Q: What does ML-r2SCAN+rVV10 give for glassy B0.52Si0.48OxNy (N/(N+O) = 0.05) (remark: a learned potential made the glass)?
A: The Young's modulus is 42.7 GPa.